Machine-learning estimates, not calculations

Fm-3m ScSb(100) on P6/mmm YSi2(10-10) by ML-estimated r2SCAN+rVV10 => work of separation W_sep 1.06 J/m2
I4/mmm Sr4As2O(110) on I222 Ag2BaSnS4(010) by ML-estimated r2SCAN+rVV10 => work of separation W_sep 0.59 J/m2